Calculated results with some random noise added

approximate HSE06 run on HfO2 (space group Pca21), F_O-N_O pair (remark: the host may rearrange around F_O–N_O(+6); F_O–N_O(+6) may not be converged; the host may rearrange around N_O(+5); N_O(+5) may not be converged) finished: energy lowering upon pairing, F_O(+1) + N_O(+5) → F_O–N_O(+6) = -0.64 eV